ML-r²SCAN predicts that La2ZnSiPd4 (space group P-3m1, no. 164) has a Fermi velocity vF (rms) of 5.8 ×10⁵ m/s.
ML-r²SCAN predicts that PdAg2 (space group I4/mmm) has a Fermi velocity vF (rms) of 11 ×10⁵ m/s.